Compound & Space group & Theory & ρ [g/cc] \\
\hline
KClO$_4$ (potassium perchlorate) & #11 & ML-r²SCAN+rVV10 & 2.43 \\
KTlCdBr$_6$ & #149 & ML-r²SCAN+rVV10 & 4.51 \\
Cs2TeO3 & P-1 & ML-r²SCAN & 4.70 \\
K$_6$Sr$_3$I$_7$Br$_7$ & #1 & ML-r²SCAN+U+rVV10 & 3.53 \\